Surrogate-model predictions

compound & symmetry & system & theory & remark & result \\
\hline
HfSiO4 & I41/amd & C on O's site next to Mo on Hf's site & surrogate HSE06 & shallow levels aren't counted & (2-/3-) charge transition level below the CBM 1.05 eV \\
4H-silicon carbide & P63mc & nitrogen interstitial defect neighboring palladium replacing carbon (N_i–Pd_C) & estimated HSE06 & shallow levels aren't counted & (0/1-) charge transition level below the CBM 1.21 eV \\
ferroelectric orthorhombic hafnium dioxide & - & copper interstitial defect neighboring silicon replacing hafnium (Cu_i–Si_Hf) & ML-predicted HSE06 & shallow levels aren't counted & (2+/1+) charge transition level below the CBM 3.63 eV \\
2H-tungsten disulphide & P63/mmc & strontium replacing tungsten neighboring niobium replacing tungsten (Sr_W–Nb_W) & ML-estimated HSE06 & shallow levels aren't counted & (1-/2-) charge transition level below the CBM 0.57 eV \\